Machine-learning estimates, not calculations

Crystal & Method & Work of separation (WoS) [J m-2] \\
\hline
Pmc21 AlGaN2(010) [wurtzite (10-10)] on Fm-3m Rb2PtCl6(100) & estimated r2SCAN+rVV10 & 0.4 \\